Estimates, from a fitted model

For each compound: ML-estimated bulk modulus [gigapascals]; ML-estimated shear modulus G [GPa]
B$_{0.9}$C$_{0.1}$N$_{0.67}$: 208, 160
Cs$_{3}$SrGeBrF$_{8}$: 28.2, 13
Ti$_{3}$Ge$_{2}$: 137, 90
Yb$_{6}$Fe$_{2}$Se$_{3}$O$_{9}$: 125, 46
Ag$_{2}$VSiS$_{5}$: 34.7, 16
Mn$_{0.86}$Zn$_{0.14}$TiO$_{3}$: 174, 71
CaHf$_{3}$AlO: 119, 62
Cd$_{3}$Te$_{2}$: 36.5, 14
Sr3In7Sn3: 38.4, 16
BaP$_{6}$: 26.1, 16
Ca$_{5}$GeTe$_{4}$: 38.8, 25
NdSe$_{3}$: 49.8, 26
SnBrF: 22.2, 10
RbBa$_{3}$LaSe$_{5}$: 34.5, 19
ErCd: 65, 31
ScTaSb2Rh2: 141, 64
ZrP$_{0.89}$O$_{0.11}$: 145, 76
Tb$_{2}$In$_{6}$Si$_{4}$Rh: 80, 39
Sm$_{4}$Au$_{2}$Se$_{9}$: 68, 29
TiFeRuAl: 199, 110
CdTeO4: 119, 44
Mn$_{2}$Si: 153, 100
Sr$_{0.45}$Ba$_{0.55}$SO$_{4}$: 58, 26
Sr2CaZn2(BiO4)2: 72, 37